{"compound": "MgNb2O4", "space_group": "Pbcm", "method": "ML-HSE06", "high-frequency dielectric constant": 7.61}
{"compound": "Ba4Sr2I3N3", "space_group": "C2221", "method": "ML-r2SCAN and r2SCAN+rVV10", "high-frequency dielectric constant": 5.32}
{"compound": "MgSb₂(PO₄)₂F₂", "space_group": "P1, no. 1", "method": "ML-r2SCAN+U and HSE06", "high-frequency dielectric constant": 2.98}
{"compound": "BaGaSbS₄", "space_group": "P2₁/m, no. 11", "method": "ML-r2SCAN", "electronic part of the relative permittivity at the r²SCAN level": 5.34}
{"compound": "TlRaIO6", "space_group": "P312", "method": "ML-r2SCAN", "electronic part of the relative permittivity at the r²SCAN level": 3.59}
{"compound": "NaAcF₄", "space_group": "P4/mmm, no. 123", "method": "ML-r2SCAN", "electronic part of the relative permittivity at the r²SCAN level": 2.23}
{"compound": "CuNiV4O12", "space_group": "C2", "method": "ML-HSE06", "high-frequency dielectric constant": 4.05}
{"compound": "Zn3Te23Os2Ru8", "space_group": "Pmna", "method": "ML-r2SCAN and r2SCAN+rVV10", "high-frequency dielectric constant": 17.1}
{"compound": "Li₃Mg₂Be₂Al₃S₁₀", "space_group": "P2₁, no. 4", "method": "ML-r2SCAN", "electronic part of the relative permittivity at the r²SCAN level": 4.07}
{"compound": "Ca2Hg(BO3)2", "space_group": "Ccce", "method": "ML-r2SCAN0", "high-frequency dielectric constant": 3.01}
{"compound": "Zr₃RuSn₄O₁₂", "space_group": "R3m, no. 160", "method": "ML-HSE06", "high-frequency dielectric constant": 5.53}
{"compound": "ZnFeAs2O7", "space_group": "P-1", "method": "ML-HSE06", "high-frequency dielectric constant": 3.35}